Properties predicted by machine learning for known or invented materials.

AuIn₂Se (Cmc2₁, no. 36) by ML-r²SCAN => estimated band gap 0.00 eV
(100) PtIn₃Ga surface (C2/m, no. 12) by ML-r²SCAN => work function 4.15 eV
film of ZrRu(110) [Pm-3m] on Rb₂Te(111) [Fm-3m] by ML-r²SCAN+rVV10 with HSE06 band edges (remark: this method failed a lab check) => electron barrier -0.01 eV
Tl₂CePbS₄ (P2/m, no. 10) by ML-HSE => estimated band gap 0.84 eV
MgAl₂O₄(100) [Fd-3m] on top of TiO₂(100) [P4₂/mnm] by ML-r²SCAN+rVV10 (remark: this method failed a lab check) => work of separation 2.42 J/m²
In₂GaAlSiTe₄ (P-3m1, no. 164) by ML-r²SCAN+rVV10 => shear modulus 16.2 GPa
CuSc₂GaO₆ (Ibca, no. 73) by ML-r²SCAN+U => mean electron mass 4.1 electron masses
monolayer HfS2 on ZrTe2 by ML-r²SCAN+rVV10 => unrelaxed work of separation 0.23 J/m²
double-layer NiC₂N₂O₂ by ML-r²SCAN+rVV10 (remark: this method failed a lab check) => work of separation 0.335 J/m²
LaAu2ZnAl2 (P-3m1) by ML-r²SCAN => plasma frequency 5.05 eV
Ca₃ZnGa₃ (Cmcm, no. 63) by ML-r²SCAN => plasma energy in r2SCAN 3.14 eV
(001) Ca₂BiTaO₆ surface (P2₁, no. 4), from the bulk band edges by ML-HSE => ionization potential 5.16 eV